Estimated by a model fitted to DFT

## bixbyite In2O3, calcium atom occupying an indium site next to tungsten in place of one indium atom
ML-HSE06 results
binding energy (positive if they attract) (Ca_In(-1) + W_In(+3) → Ca_In–W_In(+2)): 1.35 eV

## HfZrO4 in Pc, single Al atom replacing Hf adjacent to the Fe interstitial, an ordered alloy
estimated HSE06 results
binding energy of the pair in charge state 0: 0.9 eV

## monoclinic ZrO2, Co interstitial and Sr occupying one Zr site side by side
estimated HSE06 results
binding energy, neutral complex from neutral partners: 5.24 eV

## rhombohedral perovskite LaAlO3, N_O-Ta_La pair
surrogate HSE06 results
association energy for N_O(0) + Ta_La(+2) → N_O–Ta_La(+2): 0.4 eV

## hafnon (HfSiO4), cadmium on the silicon site next to fluorine in place of one oxygen atom
ML-estimated HSE06 results
binding energy (positive if they attract) (Fermi level at the conduction band's bottom): -0.08 eV

## SiGe, ordered as zinc blende (the real alloy is random), complex of Se in place of one Si atom and a F interstitial
ML-predicted HSE06 results
binding energy (Fermi level at the conduction band's bottom): 0.37 eV

## hexagonal La2O3 in P-3m1, one C atom in place of a host O atom next to one O atom in an interstitial position
ML-HSE06 results
binding energy of the complex formed via C_O(+6) + O_i(0) → C_O–O_i(+6): 0.82 eV

## wurtzite ZnO in P63mc, S replacing an O atom next to a Be_i interstitial
ML-predicted HSE06 results
stabilization energy of the pair in S_O(0) + Be_i(+2) → S_O–Be_i(+2): 0.01 eV

## hexagonal GaN, Cl on N's site next to S on N's site
ML-HSE06 results
complex binding energy with E_F at mid-gap: -0.86 eV

## monoclinic HfO2, Mn_i defect with Sr substituting for Hf as its nearest neighbour
estimated HSE06 results
binding energy for Sr_Hf(-1) + Mn_i(+4) → Sr_Hf–Mn_i(+3): 2.36 eV

## β-Si3N4, Zr_Si substitutional defect paired with one H atom in an interstitial position at nearest-neighbour distance
ML-estimated HSE06 results
binding energy (positive if they attract) (Zr_Si(0) + H_i(-1) → Zr_Si–H_i(-1)): 0.93 eV

## rutile TiO2, Sr occupying one Ti site with a vacancy left by a missing Ti atom as its nearest neighbour
ML-predicted HSE06 results
defect-pair binding energy for Sr_Ti(-2) + v_Ti(-4) → Sr_Ti–v_Ti(-6): -0.14 eV

## 4H-SiC, substitutional Mg on the Si site and a single Na interstitial on neighbouring sites
ML-HSE06 results
binding energy of the neutral pair: 3.38 eV

## β-Ga2O3 in C2/m, substitutional Mo on the Ga site adjacent to substitutional Mo on the Ga site
ML-predicted HSE06 results
binding energy of the pair in charge state 0: 0.19 eV

## θ-Al2O3, Be_Al-Zr_Al pair
ML-predicted HSE06 results
binding energy (positive if they attract) (between neutral defects): 5.06 eV

## zinc-blende GaAs in F-43m, nearest-neighbour pair of substitutional In on the Ga site and one As atom in an interstitial position
surrogate HSE06 results
Fermi-level-dependent binding energy at mid-gap: 0.07 eV